Values estimated by a neural network for materials that may not exist (not calculations):

Hg2GeSnP4 [I-4] | ML-r²SCAN | largest shear thickness coupling k2: 0.5 %
RhPtAg5TiLa3 [P4/nmm, No. 129] | ML-r²SCAN | interband ε2 (0.75 eV): 46.2